Estimates, from a fitted model

Columns: ML-estimated enthalpy of formation [eV per atom]; ML-estimated thermal conductivity λ [W/(m K)]; ML-estimated Debye characteristic temperature [kelvin]
GdTe2 is -1.35, 15, 203
H$_5$N$_3$ is -0.06, 3.4, 343
C$_4$Ge$_5$ is 0.20, 190, 677
Br$_6$HgRb$_2$Zn is -1.36, 0.40, 132
EuGa$_3$O$_9$Sc$_2$ is -3.06, 4.9, 527
Fe$_2$PtSe$_4$ is -0.36, 3.1, 225
OV$_2$ is -1.47, 24, 583
In$_2$Mn$_3$ is -0.03, 7.8, 289
Ge2O3Cl2 is -1.59, 2.9, 230
Ho5Ge3N9 is -1.26, 4.8, 421
La$_2$MnO$_3$ is -3.12, 3.6, 357
FLuO is -4.18, 5.7, 380
GaLi$_3$S$_3$ is -1.35, 3.8, 388
Cl$_9$Cs$_5$ is -1.71, 0.64, 116
Ge$_{21}$Pt$_8$ is -0.29, 12, 290
Cl$_3$CoK is -1.56, 1.2, 212
Fe$_6$Ge$_3$LuTi$_5$ is -0.52, 5.7, 417
Nb2MnP6O21 (P21/c) is -2.51, 3.0, 459
AsNa$_7$Se$_6$ is -1.01, 0.8, 212
CsH2ClO (Pm-3m) is -1.51, 0.80, 170
MgAs2 is -0.41, 4.0, 267
ClGd$_3$O$_{11}$RbTa is -2.83, 1.4, 340
Bi$_2$Mn$_3$ is -0.03, 1.9, 166
Tb3O4 (Pnma) is -3.84, 4.2, 378
F$_4$GaRb (Pnma, no. 62) is -3.06, 2.1, 319
Na$_2$Te$_5$ is -0.43, 0.75, 145
BrFeO is -1.25, 6.9, 234
K$_3$O$_2$ is -1.26, 2.3, 286
Na$_2$O$_{10}$W$_3$ is -2.23, 2.9, 312
Hf₂CrGaSi₂Ni₄ is -0.62, 9, 359
FFe is -1.75, 7.3, 376
Ba$_2$Ga$_2$Gd$_4$S$_{11}$ is -2.03, 1.0, 272